ML-r2SCAN with HSE06 band edges predicts that RhTe$_2$ on top of c-BN(001) (remark: this method failed a lab check) has a Φ$_{Bn}$ of 3.46 eV.
ML-r2SCAN with HSE06 band edges gives Ni$_3$Ge on top of β-Ga$_2$O$_3$(010) (remark: this method failed a lab check) a Φ$_{Bn}$ of 0.92 eV.
ML-r2SCAN with HSE06 band edges predicts that Hf$_2$Pd on top of SiGe(110) (remark: this method failed a lab check) has a Φ$_{Bn}$ of 0.53 eV.
ML-r2SCAN with HSE06 band edges gives NbH$_2$ on top of Ge(110) (remark: this method failed a lab check) a Φ$_{Bn}$ of 0.50 eV.
ML-r2SCAN with HSE06 band edges predicts that Ti3Ir on ZnO(0001) (remark: this method failed a lab check) has a Φ$_{Bn}$ of -0.60 eV.
ML-r2SCAN with HSE06 band edges predicts that ZrTe$_3$ on top of GaAs(110) (remark: this method failed a lab check) has a Φ$_{Bn}$ of 0.77 eV.
ML-r2SCAN with HSE06 band edges predicts that Pd$_2$Si on top of 6H-SiC(000$\bar{1}$) (remark: this method failed a lab check) has a Φ$_{Bn}$ of 1.05 eV.
ML-r2SCAN with HSE06 band edges predicts that ScRh on top of BeTe(110) (remark: this method failed a lab check) has a Φ$_{Bn}$ of 1.50 eV.
ML-r2SCAN with HSE06 band edges predicts that Ru$_2$P on top of Ga$_2$AsP(001) (remark: this method failed a lab check) has a Φ$_{Bn}$ of 1.03 eV.
ML-r2SCAN with HSE06 band edges gives Hf$_2$Ni on top of BeTe(110) (remark: this method failed a lab check) a Φ$_{Bn}$ of 1.41 eV.
ML-r2SCAN with HSE06 band edges gives Ta2Co on Ge(111) (remark: this method failed a lab check) a Φ$_{Bn}$ of 0.59 eV.
ML-r2SCAN with HSE06 band edges predicts that YIr$_2$ on top of AlN(000$\bar{1}$) (remark: this method failed a lab check) has a Φ$_{Bn}$ of 1.67 eV.
ML-r2SCAN with HSE06 band edges predicts that Hf$_5$Si$_3$ on top of Si(110), with S segregation (remark: this method failed a lab check) has a Φ$_{Bn}$ of 0.35 eV.
ML-r2SCAN with HSE06 band edges predicts that NiAs on CdSe(0001) (remark: this method failed a lab check) has a Φ$_{Bn}$ of 0.04 eV.
ML-r2SCAN with HSE06 band edges predicts that OsO2 on H-terminated diamond(001) (remark: this method failed a lab check) has a Φ$_{Bn}$ of 4.91 eV.
ML-r2SCAN with HSE06 band edges gives HfGe$_2$ on top of Si(111) (remark: this method failed a lab check) a Φ$_{Bn}$ of 0.43 eV.
ML-r2SCAN with HSE06 band edges predicts that LaOs$_2$ on top of 4H-SiC(0001) (remark: this method failed a lab check) has a Φ$_{Bn}$ of 0.98 eV.
ML-r2SCAN with HSE06 band edges predicts that YCu$_5$ on top of ZnO(0001) (remark: this method failed a lab check) has a Φ$_{Bn}$ of -0.60 eV.
ML-r2SCAN with HSE06 band edges predicts that Pt$_2$Sn$_3$ on top of In$_2$AsP(001) (remark: this method failed a lab check) has a Φ$_{Bn}$ of 0.05 eV.
ML-r2SCAN with HSE06 band edges predicts that Ca5Sb3 on GaN(10-10) (remark: this method failed a lab check) has a Φ$_{Bn}$ of 0.85 eV.
ML-r2SCAN with HSE06 band edges predicts that VRh on top of Ge(001) (remark: this method failed a lab check) has a Φ$_{Bn}$ of 0.57 eV.
ML-r2SCAN with HSE06 band edges gives LuSi on top of GaN(0001) (remark: this method failed a lab check) a Φ$_{Bn}$ of 0.62 eV.
ML-r2SCAN with HSE06 band edges predicts that LaPd3 on GaN(000-1) (remark: this method failed a lab check) has a Φ$_{Bn}$ of 1.72 eV.
ML-r2SCAN with HSE06 band edges gives RhGe on top of diamond(110) (remark: this method failed a lab check) a Φ$_{Bn}$ of 4.30 eV.
ML-r2SCAN with HSE06 band edges predicts that NbRh on top of ZnO(10$\bar{1}$0) (remark: this method failed a lab check) has a Φ$_{Bn}$ of -0.15 eV.
ML-r2SCAN with HSE06 band edges predicts that YPt3 on α-Ga2O3(0001) (remark: this method failed a lab check) has a Φ$_{Bn}$ of 0.70 eV.
ML-r2SCAN with HSE06 band edges predicts that LuSi on top of F-terminated diamond(111) (remark: this method failed a lab check) has a Φ$_{Bn}$ of 0.54 eV.
ML-r2SCAN with HSE06 band edges predicts that Sc2Sb on 6H-SiC(000-1) (remark: this method failed a lab check) has a Φ$_{Bn}$ of 0.90 eV.
ML-r2SCAN with HSE06 band edges predicts that Fe$_3$Si on top of AlN(10$\bar{1}$0) (remark: this method failed a lab check) has a Φ$_{Bn}$ of 2.66 eV.
ML-r2SCAN with HSE06 band edges gives MgLa on top of InAlAs$_2$(001) (remark: this method failed a lab check) a Φ$_{Bn}$ of 0.12 eV.
ML-r2SCAN with HSE06 band edges gives Ta$_2$Si on top of AlGaAs$_2$(110) (remark: this method failed a lab check) a Φ$_{Bn}$ of 0.74 eV.
ML-r2SCAN with HSE06 band edges gives Hf2Si on CdSe(0001) (remark: this method failed a lab check) a Φ$_{Bn}$ of -0.56 eV.